Estimated by a model fitted to DFT

When a Ca_La substitution next to Fe substituting for La in rhombohedral LaAlO3 is calculated with estimated HSE06 (remark: shallow levels aren't counted), the ε(-1/-2) referenced to the valence band edge is 2.77 eV.
We ran estimated HSE06 on the nearest-neighbour configuration of substitutional Ag on the Si site and an extra Li atom between lattice sites in diamond cubic Si (remark: shallow levels aren't counted) and found that its ε(0/-1) referenced to the valence band edge is 0.77 eV.
When the 1NN complex of S at a site normally held by P with the F_i defect in zinc-blende InP (F-43m) is calculated with surrogate HSE06, the binding energy (positive if they attract) (Fermi level at the valence band's top) is -0.17 eV.
We ran estimated HSE06 on Si-site Zr with an adjacent Si vacancy in charge state +4 in 3C-SiC and found that its diffusion barrier is 5.49 eV.
When Sn in place of one Mo atom beside P substituting for S in 2H-MoS2 is calculated with ML-predicted HSE06, the pair binding energy at total charge -3 is -0.88 eV.
When the Li_Hf substitutional defect immediately neighbouring one Y atom in place of a host Zr atom in Hf0.5Zr0.5O2 in hafnia's polar orthorhombic form, with Hf and Zr in alternate (001) planes is calculated with ML-predicted HSE06, the binding energy (positive if they attract) (between neutral defects) is 1.18 eV.
When a Ga_Zn substitution next to Y in place of one Zn atom in InGaZnO4 (P2/m) (an ordered alloy) is calculated with ML-predicted HSE06, the binding energy with pair and constituents neutral is -0.29 eV.
When a complex of Ga substituting for As and a single F atom replacing As at nearest-neighbour separation in zinc-blende GaAs (F-43m) is calculated with ML-predicted HSE06, the complex binding energy for total charge -2 is 0.59 eV.
When a nearest-neighbor pair of substitutional Sn on the Al sublattice and Hf on the Al site in wurtzite AlN is calculated with surrogate HSE06 (remark: shallow levels aren't counted), the ε(0/-1) referenced to the valence band edge is 4.88 eV.
When Cl on O's site next to Lu on Ge's site in rutile GeO2 is calculated with surrogate HSE06, the charge-conserving binding energy for Cl_O(+1) + Lu_Ge(0) → Cl_O–Lu_Ge(+1) is 0.41 eV.
When the Ge_Zr-Li_i pair in baddeleyite (ZrO2) is calculated with ML-estimated HSE06, the Fermi-level-dependent binding energy at the conduction band's bottom is 0.61 eV.
We ran surrogate r2SCAN on Au migration by the interstitial mechanism in Ga2O3 (C2/m) (β-phase, charge +2) and found that its long-range migration barrier is 0.62 eV.